Machine-learning estimates, not calculations

zinc-blende GaP, substitutional calcium on the gallium sublattice next to cadmium replacing a gallium atom
functional: ML-estimated HSE06
binding energy (positive if they attract) (between neutral defects): 0.11 eV

tetragonal SrTiO3, single C atom replacing O paired with a single Sn atom replacing Ti at nearest-neighbour distance
functional: surrogate HSE06
neutral binding energy: 0.13 eV

c-In2O3, Mo occupying one In site and one Cl atom in an interstitial position side by side
functional: ML-estimated HSE06
binding energy (positive if they attract) (Fermi level at the conduction band's bottom): 0.12 eV

zinc-blende GaAs, Y on the Ga site paired with the As vacancy
functional: estimated HSE06
binding energy (positive if they attract) (Fermi level at the conduction band's bottom): 0.86 eV

3C-SiC in F-43m, Cl substituting for C next to a Te_C substitution
functional: ML-estimated HSE06
fixed-charge binding energy (q = +5): -2.25 eV

theta-Al2O3 in C2/m, complex of F substituting for O and a Sn_Al substitution
functional: ML-predicted HSE06
pair binding energy (F_O(+1) + Sn_Al(-1) → F_O–Sn_Al(0)): 1.76 eV

wurtzite AlN in P63mc, Fe replacing an Al atom paired with an extra, interstitial Be atom
functional: ML-predicted HSE06
binding energy in the neutral charge state: 1.38 eV

HfSiO4 in I41/amd, nearest-neighbor pair of niobium on the silicon site and lanthanum replacing a hafnium atom
functional: estimated HSE06
binding energy for La_Hf(-1) + Nb_Si(-1) → La_Hf–Nb_Si(-2): 0.02 eV